# Approximate values from a learned model for possibly hypothetical materials (not first-principles results)

| formula | space group | method | lowest plasmon [eV] |
|---|---|---|---|
| Y$_{3}$BC$_{3}$ | P4/mmm | ML-DFT-r2SCAN | 13.4 |